Estimated by a model fitted to DFT

monoclinic HfO2, W substituting for Hf next to substitutional Ti on the Hf site by ML-HSE06 -> binding energy of the -1 complex 0.04 eV
Hf0.5Zr0.5O2 in hafnia's polar orthorhombic form, with Hf and Zr in alternate (001) planes, nearest-neighbour configuration of the Be-on-Hf substitution and Ti at a site normally held by Zr by surrogate HSE06 -> binding energy (positive if they attract) (Be_Hf(0) + Ti_Zr(0) → Be_Hf–Ti_Zr(0)) 0.43 eV
zinc-blende CdTe, nearest-neighbor pair of a K_i interstitial and Cl at a Te site by ML-predicted HSE06 -> binding energy associated with Cl_Te(+1) + K_i(+1) → Cl_Te–K_i(+2) -0.21 eV
β-Ga2O3 (C2/m), Mo_Ga substitutional defect with substitutional Mg on the Ga site as its nearest neighbour by estimated HSE06 -> fixed-charge binding energy for Mg_Ga(-1) + Mo_Ga(+3) → Mg_Ga–Mo_Ga(+2) 1.25 eV
cubic BAs, Be substituting for B paired with a Cl atom at an interstitial site by ML-estimated HSE06 -> fixed-charge binding energy for Be_B(-1) + Cl_i(-1) → Be_B–Cl_i(-2) 0.02 eV
wurtzite GaN (P63mc), C_N-Na_i complex by ML-HSE06 -> binding energy of the pair in charge state 0 0.65 eV
sapphire (Al2O3), 1NN complex of one Sn atom in place of a host Al atom with Ge on the Al sublattice by ML-HSE06 -> energy released by the reaction Ge_Al(-1) + Sn_Al(-1) → Ge_Al–Sn_Al(-2) 0.09 eV
wurtzite ZnO (P63mc), Ag on Zn's site next to interstitial Cu by ML-predicted HSE06 -> E_B (neutral) 2.36 eV